Estimates, from a fitted model

For each compound: ML-estimated second-order elastic constant C12 [GPa]; ML-estimated formation energy [eV/atom]; ML-estimated incompressibility [gigapascals]; ML-estimated Debye temperature Θ_D [K]
GaMo₅O₂ is 160, -0.71, 260, 400
Ge3Sb4 is 26, 0.03, 42, 220
KCaF3 is 23, -3.74, 50, 420
CSe is 4.8, 0.64, 6.6, 120
TiCoNi is 140, -0.37, 180, 420
N₀.₉₅Ni₀.₀₅ is 6.4, 0.39, 7.3, 180
AlI3O9 (R-3) is 22, -0.87, 38, 280
K₁₀Te₉ is 11, -0.96, 14, 160
Cr0.3Ru0.7 is 180, 0.05, 260, 460
NaCa₃B₆H₂₅ is 13, -0.35, 28, 460
Au₀.₉₇Mg₀.₀₃ is 150, -0.03, 170, 160
Ru6.25Ni0.75B3 is 220, -0.18, 300, 460
Ti₀.₉Ni₁.₁ is 130, -0.37, 160, 320
MnMg₀.₁₉Ta₀.₈₁O₃ (Pm3̄m) is 130, -2.72, 160, 440
NaRhF₄ is 40, -2.23, 57, 340
Nb₀.₆Mg₀.₄PbO₃ is 78, -2.27, 110, 340